Estimated by a model fitted to DFT

1. alpha-alumina in R-3c, zinc–beryllium complex (Zn_{Al}–Be_{Al}): ML-HSE06 (remark: shallow levels aren't counted) transition level below conduction band (0/-1) 6.8 eV